Output of a DFT surrogate (not first-principles results).

Task: estimate the ML-DD-RSH-CAM result for S on P's site in CoP2 in P21/c (remark: further charges may be stable).
Answer: (0/1-) defect level above the top of the valence band 0.77 eV

Q: What does ML-r2SCAN+rVV10 with HSE06 band edges give for nitrogen incorporated on the tellurium sublattice in tetragonal Ag$_2$ZnSnTe$_4$ in I$\bar{4}$ (remark: further charges may be stable)?
A: The (0/1-) defect level above the top of the valence band is 0.02 eV.